Crystal; Symmetry; Case; Functional; Remark; Result
AlIr2O6; P42/mnm; (110) surface; ML-r2SCAN meta-GGA; -; energy of adsorption of OH (r²SCAN meta-GGA) -0.21 eV
monoclinic Mn3Nb7Au5 (11-1) surface; P21/m; -; ML-DFT (PBEsol); -; work function φ 4.27 eV
Se in Ag at 400 K; -; -; ML-r2SCAN meta-GGA; -; grain-boundary segregation free energy ΔG_seg -0.36 eV
In0.5Ga0.5As/In0.1875Al0.8125As0.6875Sb0.3125 on In0.55Ga0.45As(001); -; -; ML-HSE06 with spin–orbit coupling; this method failed a lab check; CBO (In0.1875Al0.8125As0.6875Sb0.3125 − In0.5Ga0.5As) 0.93 eV
rhombohedral LiBiP2S6; R-3m; -; ML-r2SCAN and r2SCAN+rVV10; -; static dielectric constant ε0 18.4
hexagonal Rb6KO4; P63mc; -; ML-HSE06 hybrid DFT; -; estimated energy band gap 0.00 eV
a-ZrO2 covered by largely disordered CrPt, interfacial oxygen 4.5 nm⁻²; -; -; ML-r2SCAN meta-GGA; a learned potential made the glass; rigid work of separation 3.05 J m⁻²
non-crystalline Ge21C40N12O27 (at.%, 1.934 g/cc); -; -; ML-r2SCAN meta-GGA; a learned potential made the glass; DC dielectric constant 7.39
non-crystalline In4Ge30Si16S50 (at.%); -; -; ML-r2SCAN+rVV10; a learned potential made the glass; energy of formation -0.34 eV per atom
Te3SO8; P-1; -; ML-r2SCAN meta-GGA; -; electronic part of the relative permittivity (εel) 4.24
CaTe(100) (Fm-3m)/GaP(111)B (F-43m) stack; -; -; ML-r2SCAN+rVV10 with HSE06 band edges; -; VBO (CaTe − GaP) -0.20 eV
niobium monoxide-type NbO(110) covered by Ni(001); -; -; ML-r2SCAN+rVV10; this method failed a lab check; W_sep 3.51 J m⁻²